Rough figures, taken from calculations and perturbed at random

Task: estimate the approximate hybrid DFT (HSE06) result for the O_C–Al_Si center in 4H-SiC.
Answer: Eb for Fermi level at the valence band maximum (> 0 is attractive) 1.76 eV